Rough figures, taken from calculations and perturbed at random

Formula  Symmetry  System  Theory  Remark  Result
diamond cubic Si  Fd-3m  one As atom in place of a host Si atom adjacent to the C-on-Si substitution  approximate HSE06  -  transition level below conduction band (+1/0) 0.53 eV
bixbyite In2O3  -  Al substituting for In next to W on the In site  approximate HSE06  -  E_B (neutral) 0.04 eV
Hf0.5Zr0.5O2 in hafnia's polar orthorhombic form, with Hf and Zr in alternate (001) planes  -  nearest-neighbor pair of magnesium replacing a hafnium atom and substitutional aluminum on the hafnium sublattice  approximate HSE06  the host may rearrange around Al_Hf–Mg_Hf(-1)  energy lowering upon pairing, Al_Hf(0) + Mg_Hf(-1) → Al_Hf–Mg_Hf(-1) 1.27 eV
3C-SiC  F-43m  B_Si substitutional defect adjacent to B substituting for Si  approximate HSE06  -  0/-1 transition level relative to the CBM (downward) 1.32 eV
germanium  -  As on Ge's site next to P on Ge's site  approximate HSE06  -  energy lowering upon pairing, As_Ge(+1) + P_Ge(+1) → As_Ge–P_Ge(+2) -0.18 eV
wurtzite GaN  -  As_N-Li_Ga complex  approximate HSE06  As_N–Li_Ga can rearrange into a lower defect  ε(-1/-2) referenced to the valence band edge 2.08 eV
α-Al2O3  R-3c  O vacancy beside a Si atom occupying an Al site  approximate HSE06  Si_Al–v_O can rearrange into a lower defect  pair binding energy at total charge +2 -0.66 eV
polar orthorhombic HfO2  -  Sc on Hf's site next to Ti on Hf's site  approximate HSE06  -  defect-pair binding energy for Sc_Hf(-1) + Ti_Hf(0) → Sc_Hf–Ti_Hf(-1) 0.37 eV
sinoite (Si2N2O)  -  1NN complex of a single F atom replacing O with P on the Si sublattice  approximate HSE06  -  +1/0 thermodynamic level (from VBM) 2.01 eV
zinc-blende InP  F-43m  empty In lattice site in the first coordination shell of an empty P lattice site  approximate HSE06  v_In–v_P(+2) can rearrange into a lower defect; at or just beyond a band edge in HSE06  transition level for +2/+1 relative to the VBM -0.06 eV
cubic diamond (C)  -  Al on C's site next to a vacancy of C  approximate HSE06  -  pair binding energy for a Fermi level at mid-gap 6.47 eV
crystalline InGaZnO4, with Ga and Zn ordered in rows  -  N_O substitutional defect adjacent to the Al-on-Zn substitution  approximate HSE06  -  pair binding energy for a Fermi level at the conduction band's bottom 0.64 eV
wurtzite ZnO  P63mc  complex of Cu on the Zn site and a H_i interstitial  approximate HSE06  -  reaction energy gain for Cu_Zn(0) + H_i(+1) + e⁻ → Cu_Zn–H_i(0) 1.76 eV
beta-Ga2O3  -  Al_Ga-Ti_Ga pair  approximate HSE06  -  binding energy (positive if they attract) (Al_Ga(0) + Ti_Ga(0) → Al_Ga–Ti_Ga(0)) -0.53 eV
monoclinic ZrO2  P21/c  Al on Zr's site next to a vacancy of O  approximate HSE06  -  binding energy with pair and constituents neutral 4.32 eV
quartz (SiO2)  P3221  C_O-C_O complex  approximate HSE06  -  0/-1 ionization level above the VBM 6.07 eV
zinc-blende SiGe  -  P-on-Ge substitution immediately neighbouring As at a site normally held by Si, an ordered alloy  approximate HSE06  As_Si–P_Ge(+2) can rearrange into a lower defect; As_Si–P_Ge can rearrange into a lower defect  ε(+2/+1) − E_V 0.41 eV
w-AlN  -  substitutional Sc on the Al site next to interstitial N  approximate HSE06  -  pair binding energy for a Fermi level at mid-gap 0.95 eV
zinc-blende GaAs  -  silicon atom occupying a gallium site beside sulfur at an arsenic site  approximate HSE06  -  binding energy of the pair in charge state +1 -0.38 eV
alpha-quartz GeO2  P3121  first-neighbour pair formed by the O monovacancy and one H atom in an interstitial position  approximate HSE06  -  binding energy evaluated at mid-gap 0.33 eV
cuprite Cu2O  -  +1 state of interstitial Ni atoms, unpaired electrons: 1  approximate r2SCAN  -  migration enthalpy (in all three dimensions) 1.21 eV
hafnon, HfSiO4  -  nearest-neighbor pair of interstitial H and Ti in place of one Hf atom  approximate HSE06  -  binding energy for E_F pinned at the conduction band's bottom -0.52 eV
zinc-blende GaP  -  gallium vacancy next to a missing phosphorus atom  approximate HSE06  v_Ga can rearrange into a lower defect; v_P can rearrange into a lower defect  binding energy of the neutral pair 3.56 eV
β-Si3N4  -  one Hf atom in place of a host Si atom directly beside C at a site normally held by N  approximate HSE06  some electrons of C_N–Hf_Si(-2) may be the host's own  -1/-2 thermodynamic level (from VBM) 5.08 eV
LaAlO3  R-3c  interstitial Cu diffusion, rhombohedral, charge +1  approximate HSE06  -  hopping barrier for long-range diffusion (in all three dimensions) 1.23 eV
ZrSiO4  I41/amd  F on O moving with a neighbouring V_O, q = +3, zircon-type  approximate r2SCAN  The r2SCAN search in 324 sites also met a path whose top is at only about 2.3 eV  migration barrier (in all three dimensions) 3.58 eV
rock-salt MgO  -  Sc_Mg-Ti_Mg complex  approximate HSE06  -  binding energy (Fermi level at the valence band's top) -0.97 eV